Estimated by a model fitted to DFT

We ran estimated r2SCAN meta-GGA on In migration by the interstitial mechanism in BeO (P63mc) (wurtzite, charge +3) and found that its migration barrier is 1.81 eV.
When vacancy-assisted diffusion of substitutional La on C sites in C1 Si1 (P6_3mc, #186) (4H, charge state -2) is calculated with ML-predicted HSE06 hybrid DFT, the migration barrier is 4.41 eV.